According to ML-GGA-PBEsol, MnCu3 (Pm-3m) has a bulk resistivity at room temperature of 8.9 μΩ cm.

According to ML-r2SCAN meta-GGA, the Rb₂LaZrNbO₇ (001) surface (Pm) has a surface energy of 0.37 J/m2.

At the ML-r2SCAN meta-GGA level, a neutral vacancy on the O sublattice in BaSr₃Si₂O₈ (P2₁) (O-rich conditions) shows a ΔE_f of 6.02 eV.

According to ML-HSE06 + spin-orbit coupling, the junction between GaSb and In₀.₈₁₂₅Al₀.₁₂₅Ga₀.₀₆₂₅As₀.₇₅Sb₀.₂₅, pseudomorphic on In₀.₈₇₅Ga₀.₁₂₅As(001) (remark: this method failed a lab check) has a conduction band offset ΔE_c (positive if lower in GaSb) of -0.75 eV.

At the ML-HSE06 hybrid DFT level, RbMnFe₂Cl₈ (C2/m) shows an estimated E_gap of 0.49 eV.

According to ML-r2SCAN meta-GGA, V₂Ru₉Zn (P4/mmm) has a B_0 of 276 GPa.

At the ML-r2SCAN meta-GGA level, the (11-2) surface of Ce2Ni5Zn4 (C2/m) shows a work function of 3.60 eV.

According to ML-r2SCAN meta-GGA, Pa₃Co₃Sb₄ (I4̄3d) has a hole mass of 3.4 mₑ.

According to ML-r2SCAN meta-GGA, Sm₃NiAlO₇ (P6₃) (remark: without LO-TO splitting) has a maximum zone-center phonon frequency (no LO-TO splitting) of 804 cm-1.

According to ML-HSE06 hybrid DFT, the (001) surface of BiSiSe3 (C2/m) (from the bulk band edges) has an E_vac − E_VBM of 5.58 eV.

According to ML-HSE06 hybrid DFT, the Pr₂HfS₅ (001) surface (Pnma) (from the bulk band edges) (remark: 4f levels left out) has an E_vac − E_VBM of 6.41 eV.

At the ML-vdW-DF-cx level, Ta₂₉V₇Au₁₄C₂₈ (P3̄m1) shows an enthalpy of formation of -0.52 eV atom⁻¹.

At the ML-r2SCAN meta-GGA level, the (311) surface of NaAu2 (Fd-3m) shows a work function of 3.87 eV.

At the ML-r2SCAN meta-GGA level, Mg4Al2GeTeSe4 (P-1) shows a B_0 of 46.9 GPa.

According to ML-r2SCAN meta-GGA, a dilute Ru solute in Ni (P63/mmc) has a ΔH_sol (elemental solute reference) of 0.45 eV.

According to ML-r2SCAN meta-GGA, CoNi₂InB (P4/mmm) has a B_0 of 183 GPa.